Estimated by a model fitted to DFT

[estimated r2SCAN+rVV10] orthorhombic Zr3AlN (021)/trigonal ZrTe2 (0001): work of separation = 1.5 J/m²
[estimated r2SCAN+rVV10] δ-ZnCl2 (110)/zircon-type ZrSiO4 (100): work of separation = 0.7 J/m²
[estimated r2SCAN+rVV10] cubic TaC (100)/cubic ScN (100) (remark: this method failed a lab check: work of separation): work of separation = 3.5 J/m²
[estimated r2SCAN+rVV10] ZrO2 (210) (polar orthorhombic hafnia structure)/Ru (0001) interface (remark: this method failed a lab check: a work of adhesion's change between two substrates): work of separation = 1.4 J/m²
[estimated r2SCAN+rVV10] hexagonal BeO (0001)A/tetragonal CdAs2 (100): work of separation = 0.7 J/m²
[estimated r2SCAN+rVV10] cubic ThN (111)/rhombohedral Ca2AsI (10-14) (remark: this method failed a lab check: work of separation): work of separation = 1 J/m²
[estimated r2SCAN+rVV10] Fm-3m Co2MnSi(110) on P63/mmc Nb4AlC3(0001): work of separation = 4.5 J/m²
[estimated r2SCAN+rVV10] Cmcm Gd3NbO7(100) on Fm-3m PbSe(110): work of separation = 1 J/m²
[estimated r2SCAN+rVV10] Ta2C (01−12) (anti-CdI2 type)/Au (111) interface (remark: this method has passed no lab check, and failed one on pairs that react): work of separation = 3.4 J/m²
[estimated r2SCAN+rVV10] cubic LaRh2 (111)/tetragonal V8N (100): work of separation = 3.4 J/m²
[estimated r2SCAN+rVV10] BaO-ended BaSnO3 (001) (cubic perovskite type)/Na (110) interface (remark: this method failed a lab check: a work of adhesion's change between two substrates): work of separation = 0.5 J/m²
[estimated r2SCAN+rVV10] tetragonal Ta2B (101)/orthorhombic ScGe2 (010): work of separation = 4 J/m²
[estimated r2SCAN+rVV10] hexagonal Pt2Ge (11-21)/orthorhombic ZrSi (010): work of separation = 3.3 J/m²
[estimated r2SCAN+rVV10] rhombohedral LaCuO3 (01-12)/tetragonal Pt3Ge (112): work of separation = 2.8 J/m²
[estimated r2SCAN+rVV10] C15 PrMg2 (110)/tetragonal Ba2CaWO6 (112) (remark: this method failed a lab check: work of separation): work of separation = 2.1 J/m²
[estimated r2SCAN+rVV10] P21/m ZrSe3(001) on Fm-3m NaI(110): work of separation = 0.2 J/m²